Please note that all values here are machine-learned estimates of the indicated method's results, not actual calculations or measurements. Some random noise has been added.

The surrogate HSE06 prediction for the neutral binding energy (referenced to the two isolated neutral defects, positive if pairing is favoured) of a complex of Pt on a host lattice site and a single Ru interstitial at nearest-neighbour separation in silicon is about 1.75 eV.
Based on surrogate HSE06, the defect binding energy (pair and separate parts all uncharged, positive means bound) for the 1NN complex of one Sb atom in place of a host Si atom with Sc occupying one Ge site in SiGe, ordered as zinc blende (the real alloy is random) is estimated at 2.0 eV.
When the vacancy-centred InGe3V cluster in Si (Fd-3m) (remark: all defects neutral) is treated with surrogate HSE06, the overall binding energy is 3.4 eV.
In this work, the binding energy (cost of moving the two defects far apart, all species neutral) for a single Mn atom replacing Ge and a single N interstitial on neighbouring sites in SiGe (F-43m) at the surrogate HSE06 level is 2.6 eV.
If you need the defect binding energy (pair and separate parts all uncharged, positive means bound) for the S-on-Si substitution paired with Co occupying one Si site at nearest-neighbour distance in silicon, surrogate HSE06 gives 2.4 eV.
Question: For one Ru atom in an interstitial position next to Sr occupying one Ge site in SiGe (F-43m), what is the pair binding strength (energy by which the neutral pair lies below its separate neutral constituents) in surrogate HSE06? Answer: 2.6 eV.
At the surrogate HSE06 level, the binding energy (cost of moving the two defects far apart, all species neutral) for the first-neighbour pair formed by a single Li interstitial and substitutional Ga in germanium is 1.15 eV.
The short answer is that the surrogate HSE06 interstitial trapping energy (energy before capture minus energy after, neutral charge states throughout) for silicon containing the Au_i defect attached to a vacancy whose nearest neighbours include one Se is about 4.96 eV.
The defect binding energy (pair and separate parts all uncharged, positive means bound) that surrogate HSE06 assigns to one B atom in an interstitial position next to the Ta interstitial in SiGe (F-43m) is about 1.6 eV.
